ML-DFT-r2SCAN predicts that BaCa2Zn2 (I4/mcm) has a Drude plasma frequency of 2.8 eV.
ML-DFT-r2SCAN gives Ti12Fe9SiIr3Au5 (#1) a Drude plasma frequency of 2.1 eV.
ML-DFT-r2SCAN gives La2Ni36Ge14Pd3W3 (#4) a Drude plasma frequency of 1.7 eV.
ML-DFT-r2SCAN predicts that LaMg6Ag4 (P-6m2) has a Drude plasma frequency of 4.7 eV.
ML-DFT-r2SCAN predicts that Os13B2 (#2) has a Drude plasma frequency of 4.1 eV.
ML-DFT-r2SCAN gives Au10RhZn14Ca2 (#123) a Drude plasma frequency of 5.2 eV.
ML-r2SCAN, from the Fermi surface predicts that Ag9FeIn2Ge9 (#147) has a ⟨ħω_p⟩ of 3.5 eV.
ML-DFT-r2SCAN predicts that half-Heusler CuMnSb has a Drude plasma frequency of 1.5 eV.
ML-DFT-r2SCAN gives In3Rh4Nd2 (#10) a Drude plasma frequency of 3.2 eV.
ML-DFT-r2SCAN predicts that Pt2Co3Ga10Ti5 (#6) has a Drude plasma frequency of 2.0 eV.
ML-DFT-r2SCAN predicts that NiFeSc7Ba9P14 (#25) has a Drude plasma frequency of 0.6 eV.
ML-DFT-r2SCAN gives SrAu5Sn2 (Immm) a Drude plasma frequency of 4.8 eV.
ML-DFT-r2SCAN gives RuPd2Zn4La2Ba6 (#12) a Drude plasma frequency of 2.0 eV.
ML-DFT-r2SCAN gives In5Pd2Mg5 (#9) a Drude plasma frequency of 5.0 eV.
ML-DFT-r2SCAN gives RuNi7 (#225) a Drude plasma frequency of 5.1 eV.
ML-DFT-r2SCAN predicts that Ti7Ta (Im-3m) has a Drude plasma frequency of 4.2 eV.